Ni$_{2}$Ga$_{3}$/GaAs (001) was studied in ML-r2SCAN meta-GGA, where its interfacial energy γ equals 1.2 J/m^2.

TiAl on Si(001) was studied in ML-r2SCAN meta-GGA, where its interfacial energy γ equals 0.4 J/m^2.

ErS/c-BN (110) was studied in ML-r2SCAN meta-GGA, where its interfacial energy γ equals 2.9 J/m^2.

Within ML-r2SCAN meta-GGA, LaZn$_{4}$/InAs (001) is found to have an interfacial energy γ of -0.3 J/m^2.

TiCr$_{2}$/c-BN (001) was studied in ML-r2SCAN meta-GGA, where its interfacial energy γ equals 3.0 J/m^2.

Within ML-r2SCAN meta-GGA, ZrPt$_{3}$/AlN (0001) is found to have an interfacial energy γ of 2.0 J/m^2.

Within ML-r2SCAN meta-GGA, LaGa$_{2}$/Si (110) is found to have an interfacial energy γ of 0.7 J/m^2.

Hf2Si on BP(001) was studied in ML-r2SCAN meta-GGA, where its interfacial energy γ equals 1.2 J/m^2.